# Output of a DFT surrogate for real and hypothetical materials

## SiOI2 (Pna2_1)
ML-r²SCAN results
magnetization M: 0.000 Bohr magnetons per atom

## CaSc2(HPO4)(PO4)2 (P2_1/c)
ML-r2SCAN+U results
magnetization M: 0.000 Bohr magnetons per atom